ML-r2SCAN gives CsAsH3 [Pnma] a r2SCAN-calculated gap in the absence of spin-orbit effects of 2.2 eV.
ML-r2SCAN predicts that Ba8P5H [I-4] has a r2SCAN-calculated gap in the absence of spin-orbit effects of 1.5 eV.
ML-r2SCAN predicts that triclinic Ti₂Na₆SeS₁₅ [P1̄] has a r2SCAN-calculated gap in the absence of spin-orbit effects of 1.5 eV.
ML-r2SCAN gives triclinic PdNa₄P₂S₈ [P1̄] a r2SCAN-calculated gap in the absence of spin-orbit effects of 1.9 eV.
ML-r2SCAN gives triclinic C₈H₂₀AlN₃ [P1̄] a r2SCAN-calculated gap in the absence of spin-orbit effects of 4.6 eV.
ML-r2SCAN gives rhombohedral HfAc₂P₂N₆ [R3̄m] a r2SCAN-calculated gap in the absence of spin-orbit effects of 2.2 eV.
ML-r2SCAN gives C10H10SbN11 [Cmc21] a r2SCAN-calculated gap in the absence of spin-orbit effects of 3.2 eV.
ML-r2SCAN gives monoclinic Mg₂K₂O₃ [P2₁/c] a r2SCAN-calculated gap in the absence of spin-orbit effects of 3.5 eV.
ML-r2SCAN gives triclinic (C₄H₄N₂)(C₆H₂O₄Br₂) [P1̄] a r2SCAN-calculated gap in the absence of spin-orbit effects of 2.0 eV.
ML-r2SCAN predicts that trigonal Rb₂ZrAs₂O₈ [P3̄] has a r2SCAN-calculated gap in the absence of spin-orbit effects of 5.0 eV.
ML-r2SCAN gives rhombohedral NiZn₄O₆ [R3̄c] a r2SCAN-calculated gap in the absence of spin-orbit effects of 0.9 eV.
ML-r2SCAN gives TlThSe2Cl [P21/m] a r2SCAN-calculated gap in the absence of spin-orbit effects of 2.4 eV.